hexagonal W5Si3B (P63/mcm, no. 193) was studied in ML-r2SCAN, quasi-harmonic to first order, where its mean linear thermal expansion coefficient at 300 K from r2SCAN equals 6 ppm/K. orthorhombic TaP2 (Pnma, no. 62) was studied in ML-DFT-r2SCAN, where its orientation-averaged linear expansion coefficient α(300 K) equals 7 ppm/K. Within ML-r2SCAN, quasi-harmonic to first order, tetragonal MnCrN2 (P4/mmm, no. 123) is found to have a mean linear thermal expansion coefficient at 300 K from r2SCAN of 7 ppm/K. Within ML-DFT-r2SCAN, Pt13Ni2 (R-3m) is found to have an orientation-averaged linear expansion coefficient α(300 K) of 9 ppm/K. orthorhombic Al5Si (Cmmm, no. 65) was studied in ML-r2SCAN, quasi-harmonic to first order, where its mean linear thermal expansion coefficient at 300 K from r2SCAN equals 20 ppm/K. Within ML-r2SCAN, quasi-harmonic to first order, trigonal CaAu3InAl (P-3m1, no. 164) is found to have a mean linear thermal expansion coefficient at 300 K from r2SCAN of 17 ppm/K. monoclinic Nb4Fe3 (C2/m, no. 12) was studied in ML-r2SCAN+rVV10, quasi-harmonic to first order, where its mean linear thermal expansion coefficient at 300 K from r2SCAN equals 7 ppm/K. Within ML-DFT-r2SCAN, tetragonal ThTi7O16 (P41212, no. 92) is found to have an orientation-averaged linear expansion coefficient α(300 K) of 7 ppm/K. Within ML-DFT-r2SCAN, TiAs2 (Cmcm) is found to have an orientation-averaged linear expansion coefficient α(300 K) of 11 ppm/K. rhombohedral SmBO3 (R-3c, no. 167) was studied in ML-r2SCAN, quasi-harmonic to first order, where its mean linear thermal expansion coefficient at 300 K from r2SCAN equals 4 ppm/K. Within ML-r2SCAN+U, monoclinic Ni2VO4 (Cm, no. 8) is found to have an orientation-averaged linear expansion coefficient α(300 K) of 7 ppm/K. Nb6SiHg3O20 (Pbcn) was studied in ML-DFT-r2SCAN, where its orientation-averaged linear expansion coefficient α(300 K) equals 5 ppm/K.